ML estimates for materials that may not exist (not simulated directly).

amorphous MgSiO3/1L-WS2 gate stack
functional: ML-r2SCAN with hybrid band edges
remark: a learned potential made the glass; this method failed a lab check
electron barrier height: 2.59 eV

TiO2 [I41/amd], interstitial H
functional: ML-HSE06
remark: further charges may be stable
(+1/0) charge transition level above the VBM: 3.68 eV